Estimates from a network trained on simulations for real and hypothetical materials (not simulated directly)

Q: What does ML-r²SCAN, quasi-harmonic to first order give for In3Al2CaO9 [P4/mmm]?
A: The r2SCAN-calculated average linear thermal expansivity at T = 300 K is 8.4 10⁻⁶/K.